# Predictions of a model fitted to DFT for real and hypothetical materials (not calculations)

According to ML-r2SCAN+rVV10, Bi3InTa4O16 [P1] has a formation energy from the elements of -2.5 eV per atom.